Output of a DFT surrogate for possibly hypothetical materials (not calculations)

compound & theory & remark & energy of formation per atom [eV/atom] \\
\hline
amorphous aluminum silicon yttrium oxynitride (Si/(Al+Si+Y) = 0.31, Y/(Al+Si+Y) = 0.3, N/(N+O) = 0.32) & ML-DFT-r2SCAN & a learned potential made the glass & -2.63 \\
amorphous tellurium aluminum yttrium oxynitride (Al/(Te+Al+Y) = 0.3, Y/(Te+Al+Y) = 0.1, N/(N+O) = 0.22) & ML-DFT-r2SCAN & a learned potential made the glass & -1.80 \\
amorphous Sb69La27Ti4 oxynitride with 17% N & ML-DFT-r2SCAN & a learned potential made the glass & -2.00 \\
amorphous S53La43Y4 oxide & ML-DFT-r2SCAN & a learned potential made the glass & -2.87 \\
a-Si0.93Y0.07O1.96 & ML-DFT-r2SCAN & a learned potential made the glass & -2.97 \\
amorphous yttrium titanium aluminum silicon oxynitride (Ti/(Y+Ti+Al+Si) = 0.26, Al/(Y+Ti+Al+Si) = 0.17, Si/(Y+Ti+Al+Si) = 0.17, N/(N+O) = 0.25) & ML-DFT-r2SCAN & a learned potential made the glass & -2.84 \\
amorphous Ge12Te88 & ML-r2SCAN+D3 & a learned potential made the glass & 0.10 \\
amorphous Si77Zr23 oxynitride with 29% N & ML-DFT-r2SCAN & a learned potential made the glass & -2.40 \\
amorphous Ge25Y11Se64 & ML-r2SCAN+D3 & a learned potential made the glass & -0.42 \\
amorphous Sb67Ta33 oxynitride with 9% N & ML-DFT-r2SCAN & a learned potential made the glass & -2.01 \\
a-Al0.74La0.23Si0.03O1.51 & ML-DFT-r2SCAN & a learned potential made the glass & -3.28 \\
amorphous Ge17As34Te49 & ML-r2SCAN+D3 & a learned potential made the glass & 0.10 \\
a-Ga0.16Ge0.26Te0.14Se0.44 & ML-r2SCAN+D3 & a learned potential made the glass & -0.27 \\
amorphous Sb38Si16Ge6Te23Se17 & ML-r2SCAN+D3 & a learned potential made the glass & -0.01 \\
amorphous La51Al49 oxynitride with 24% N & ML-DFT-r2SCAN & a learned potential made the glass & -2.83 \\
a-Ge0.29As0.04Sb0.04Te0.36Se0.27 & ML-r2SCAN+D3 & a learned potential made the glass & -0.03 \\
a-Si0.42Mg0.33Al0.18La0.07O1.54 & ML-DFT-r2SCAN & a learned potential made the glass & -3.03 \\
amorphous As25Ga4Si9Se62 & ML-r2SCAN+D3 & a learned potential made the glass & -0.17 \\
amorphous Ge14Si24Ga11S51 & ML-r2SCAN+D3 & a learned potential made the glass & -0.38 \\
amorphous Si86Sc9Mg5 oxide & ML-DFT-r2SCAN & a learned potential made the glass & -2.97 \\
amorphous silicon yttrium oxynitride (Y/(Si+Y) = 0.26, N/(N+O) = 0.3) & ML-DFT-r2SCAN & a learned potential made the glass & -2.52 \\
a-Sb0.13Te0.87 & ML-r2SCAN+D3 & a learned potential made the glass & 0.08 \\
amorphous silicon yttrium oxynitride (Y/(Si+Y) = 0.16, N/(N+O) = 0.09) & ML-DFT-r2SCAN & a learned potential made the glass & -2.84 \\
a-Si0.55La0.22Ta0.23O2.01 & ML-DFT-r2SCAN & a learned potential made the glass & -3.11 \\
a-Ga0.05Ge0.17Si0.16Te0.13Se0.49 & ML-r2SCAN+D3 & a learned potential made the glass & -0.26 \\
amorphous Si86Y14 oxynitride with 17% N & ML-DFT-r2SCAN & a learned potential made the glass & -2.65 \\
a-Si0.48Y0.36Al0.16O1.74 & ML-DFT-r2SCAN & a learned potential made the glass & -3.28 \\
amorphous lanthanum silicon titanium oxynitride (Si/(La+Si+Ti) = 0.3, Ti/(La+Si+Ti) = 0.03, N/(N+O) = 0.21) & ML-DFT-r2SCAN & a learned potential made the glass & -3.00 \\
a-Mg0.6Al0.33Ti0.07O1.23 & ML-DFT-r2SCAN & a learned potential made the glass & -2.96 \\
a-Si0.63Al0.37O1.81 & ML-DFT-r2SCAN & a learned potential made the glass & -2.96 \\
a-Ge0.27Sb0.23Se0.5 & ML-r2SCAN+D3 & a learned potential made the glass & -0.11 \\
amorphous As18Ga7Te36Se39 & ML-r2SCAN+D3 & a learned potential made the glass & -0.05 \\